Estimated by a model fitted to DFT

Within estimated HSE06, N atom at an interstitial site with charge -3 in Y3Al5O12 (garnet) is found to have a long-range migration barrier of 1.5 eV. Within ML-HSE06, the Ba_Si-Ga_Si complex in α-quartz SiO2 (remark: shallow levels aren't counted) is found to have a -2/-3 level relative to the VBM of 4.77 eV. A single Mg atom replacing Si paired with a single Ta atom replacing Si at nearest-neighbour distance in silicon was studied in ML-HSE06, where its pair binding energy at total charge +1 equals 0.99 eV. Within surrogate r2SCAN, mobile interstitial Pd in charge state +1 in wurtzite AlN is found to have a migration barrier of 0.99 eV. B in place of one C atom paired with a vacant C site in diamond (C) was studied in estimated HSE06 (remark: shallow levels aren't counted), where its transition level above valence band (+1/0) equals 0.94 eV. Within estimated HSE06, the Zn_La substitutional defect with Se occupying one O site as its nearest neighbour in A-type La2O3 is found to have a pair binding energy at total charge -1 of 1.23 eV. Within surrogate HSE06, the +2 state of Co_int in cuprite Cu2O is found to have a kinetic barrier to long-range diffusion of 0.59 eV. The Zn_Ga-K_i complex in ZB GaAs was studied in ML-estimated HSE06, where its neutral-state association energy equals 1.77 eV. A single C atom replacing Si paired with substitutional F on the Si site at nearest-neighbour distance in 4H-SiC was studied in ML-HSE06, where its binding energy for C_Si(0) + F_Si(-2) → C_Si–F_Si(-2) equals 1.18 eV. I on the O site next to Lu in place of one Hf atom in monoclinic HfO2 was studied in ML-predicted HSE06, where its neutral complex dissociation energy equals 5.29 eV. Within ML-predicted HSE06, S_O with a neighbouring V_O carrying total charge +2 in Y2O3 (bixbyite) is found to have a migration energy of 1.9 eV. A single As atom replacing Te with a single O interstitial as its nearest neighbour in zinc-blende CdTe [F-43m] was studied in ML-HSE06, where its association energy for As_Te(+1) + O_i(0) → As_Te–O_i(+1) equals 0.62 eV. The interstitial Ru atom [+2] in ZnO (wurtzite) was studied in estimated HSE06, where its activation energy for migration equals 1.41 eV. The H interstitial next to a single Be atom replacing Ga in wurtzite GaN [P63mc] was studied in estimated HSE06, where its E_B (neutral) equals 4.43 eV. Br_int, q = +3 in Sc2O3 [Ia-3] (bixbyite) was studied in surrogate HSE06, where its kinetic barrier to long-range diffusion equals 2.04 eV. Be hopping via vacancies in TiO2 [P42/mnm] (rutile, on Ti's site, paired with a vacancy of Ti, charge -6) was studied in ML-estimated r2SCAN, where its diffusion barrier equals 1.5 eV. Within surrogate HSE06, one Hf atom in place of a host In atom as a nearest neighbour of Cd on the Ga sublattice in InGaZnO4 [P2/m] (an ordered alloy) is found to have a neutral complex dissociation energy of 2.79 eV. The Mo_In substitutional defect and the Cl-on-P substitution on neighbouring sites in zinc-blende InP was studied in ML-HSE06, where its reaction energy gain for Cl_P(+1) + Mo_In(0) → Cl_P–Mo_In(+1) equals 1.21 eV. Interstitial Fe and the Y-on-Ge substitution side by side in alpha-quartz GeO2 [P3121] was studied in surrogate HSE06, where its pair binding energy at total charge +3 equals 0.14 eV. Within ML-estimated HSE06, the first-neighbour pair formed by substitutional Ti on the Zn site and Ge at a site normally held by Zn in zinc-blende ZnS [F-43m] is found to have a binding energy for Ge_Zn(0) + Ti_Zn(-1) → Ge_Zn–Ti_Zn(-1) of 0.28 eV. Within estimated HSE06, one Sb atom in place of a host In atom immediately neighbouring the O_As substitutional defect in In0.5Ga0.5As, with In and Ga in alternate (001) planes (the real alloy is mostly random) is found to have a binding energy for O_As(+1) + Sb_In(+2) + 3 e⁻ → O_As–Sb_In(0) of 0.35 eV. Cu on Zn's site next to Si on Se's site in zinc-blende ZnSe was studied in estimated HSE06 (remark: shallow levels aren't counted), where its thermodynamic +2/+1 level above the valence band equals 0.13 eV. A nearest-neighbor pair of Si substituting for O and a Ca atom occupying an Al site in alpha-Al2O3 [R-3c] was studied in ML-predicted HSE06 (remark: shallow levels aren't counted), where its ε(-1/-2) − E_V equals 4.92 eV. Within ML-estimated HSE06, substitutional F on the Sb sublattice next to a Cu atom at an interstitial site in zinc-blende GaSb [F-43m] is found to have an energy gain upon F_Sb(0) + Cu_i(+1) → F_Sb–Cu_i(+1) of 0.55 eV.